Compound	Space group	Method	Remark	Minimum lattice thermal conductivity κ_min [W/(m K)]
AuGa2In15Al3La	No. 123	ML-DFT (r2SCAN)	probably metallic, and in good metals electrons carry most of the heat	0.361
BaTeO3	No. 4	ML-DFT (r2SCAN)	-	0.515
Al2ZrMg3Hf3	No. 1	ML-DFT (r2SCAN)	probably metallic, and in good metals electrons carry most of the heat	0.770
La2Y3Ir2	P-43m	ML-DFT (r2SCAN)	probably metallic, and in good metals electrons carry most of the heat	0.380
Mg2FeSbGe6	No. 157	ML-DFT (r2SCAN)	probably metallic, and in good metals electrons carry most of the heat	0.668
Sn2Sc4Sb	No. 122	ML-DFT (r2SCAN)	probably metallic, and in good metals electrons carry most of the heat	0.695
Tl6Mg12La11	No. 71	ML-DFT (r2SCAN)	probably metallic, and in good metals electrons carry most of the heat	0.429
Co6Ti2Ta5	No. 166	ML-DFT (r2SCAN)	probably metallic, and in good metals electrons carry most of the heat	1.03